ML estimates for possibly hypothetical materials (not simulated directly):

an ML model of the study of adsorption in HSE06+D4 (starting from r2SCAN's structures) run on U2IrHf4Ge2(30-31) surface in P6/mmm finished: CO adsorption energy (HSE06+D4) = -3.20 eV